Estimated by a model fitted to DFT

corundum (aluminum oxide), N–F complex (N(O)–Fᵢ)
functional: estimated HSE06 hybrid DFT
remark: shallow levels aren't counted
transition level above valence band (0/-1): 3.03 eV

C in Fd-3m, Be on C's site next to interstitial Mn
functional: ML-HSE06 hybrid DFT
remark: shallow levels aren't counted
transition level above valence band (0/-1): 3.23 eV

alpha-quartz SiO2 in P3221, C on Si's site next to interstitial Si
functional: ML-predicted HSE06 hybrid DFT
remark: shallow levels aren't counted
transition level above valence band (+2/0): 4.18 eV

monoclinic hafnia in P2₁/c, Be–Hf complex (Be(Hf)–Hfᵢ)
functional: ML-HSE06 hybrid DFT
remark: shallow levels aren't counted
transition level above valence band (+2/+1): 4.15 eV

diamond cubic Si in Fd-3m, vacancy of Si next to interstitial Co
functional: ML-predicted HSE06 hybrid DFT
remark: shallow levels aren't counted
transition level above valence band (-1/-2): 1.11 eV

wurtzite aluminum nitride in P6₃mc, Ta–Ta complex (Ta(Al)–Ta(Al))
functional: ML-predicted HSE06 hybrid DFT
remark: shallow levels aren't counted
transition level above valence band (+3/+2): 2.57 eV

2H-tungsten diselenide in P6₃/mmc, vacancy–Na complex (v(W)–Naᵢ)
functional: surrogate HSE06 hybrid DFT
remark: shallow levels aren't counted
transition level above valence band (-1/-2): 0.92 eV